Machine-learning estimates, not calculations

surrogate r²SCAN+rVV10 gives C54 RuAl<sub>2</sub> (001) on top of tetragonal MgF<sub>2</sub> (100) an ideal work of separation (W<sub>sep</sub>) of 0.42 J/m².
surrogate r²SCAN+rVV10 gives P63/mmc Er(10-10) on C2/m Nb6C5(021) an ideal work of separation (W<sub>sep</sub>) of 3.84 J/m².
surrogate r²SCAN+rVV10 predicts that hexagonal Cd (0001) on top of full-Heusler Co<sub>2</sub>FeAl (111) has an ideal work of separation (W<sub>sep</sub>) of 2.39 J/m².
surrogate r²SCAN+rVV10 gives tetragonal TiAl (110) on top of tetragonal LaCuOSe (101) (remark: this method failed a lab check: work of separation) an ideal work of separation (W<sub>sep</sub>) of 1.77 J/m².
surrogate r²SCAN+rVV10 gives B35 CoSn (0001) on top of chalcopyrite CuInTe<sub>2</sub> (001) (remark: this method failed a lab check: work of separation) an ideal work of separation (W<sub>sep</sub>) of 1.93 J/m².
surrogate r²SCAN+rVV10 predicts that cubic HfN (100) on top of β-Mn-type Mo<sub>3</sub>Al<sub>2</sub>C (100) has an ideal work of separation (W<sub>sep</sub>) of 3.53 J/m².
surrogate r²SCAN+rVV10 predicts that body-centered cubic Mo (110) on top of cubic Cu<sub>3</sub>NbS<sub>4</sub> (110) (remark: this method failed a lab check: work of separation) has an ideal work of separation (W<sub>sep</sub>) of 2.09 J/m².
surrogate r²SCAN+rVV10 gives TiAl3-type NbGa<sub>3</sub> (001) on top of tetragonal Cu<sub>2</sub>CdGeSe<sub>4</sub> (001) (remark: this method failed a lab check: work of separation) an ideal work of separation (W<sub>sep</sub>) of 1.26 J/m².
surrogate r²SCAN+rVV10 gives bct In (110) on top of zircon-type TbAsO<sub>4</sub> (110) (remark: this method failed a lab check: work of separation) an ideal work of separation (W<sub>sep</sub>) of 0.53 J/m².
surrogate r²SCAN+rVV10 gives tetragonal CuAu (110) on top of tetragonal TiH<sub>2</sub> (101) an ideal work of separation (W<sub>sep</sub>) of 2.15 J/m².
surrogate r²SCAN+rVV10 predicts that Pnma PdSi(111) on Pm-3m LuPd(100) has an ideal work of separation (W<sub>sep</sub>) of 3.57 J/m².
surrogate r²SCAN+rVV10 predicts that orthorhombic V<sub>2</sub>C (010) on top of rhombohedral TlBiTe<sub>2</sub> (0001) (remark: this method failed a lab check: work of separation) has an ideal work of separation (W<sub>sep</sub>) of 1.6 J/m².
surrogate r²SCAN+rVV10 gives orthorhombic CoB (110) on top of tetragonal TiAl (110) an ideal work of separation (W<sub>sep</sub>) of 4.51 J/m².
surrogate r²SCAN+rVV10 predicts that tetragonal CuGaS<sub>2</sub> (110) on top of monoclinic HfSe<sub>3</sub> (001) has an ideal work of separation (W<sub>sep</sub>) of 0.37 J/m².
surrogate r²SCAN+rVV10 gives antifluorite K<sub>2</sub>S (111) on top of fluorite-type RaF<sub>2</sub> (111) an ideal work of separation (W<sub>sep</sub>) of 0.31 J/m².
surrogate r²SCAN+rVV10 predicts that cubic LaRh<sub>2</sub> (111) on top of trigonal ZrTe<sub>2</sub> (0001) has an ideal work of separation (W<sub>sep</sub>) of 1.57 J/m².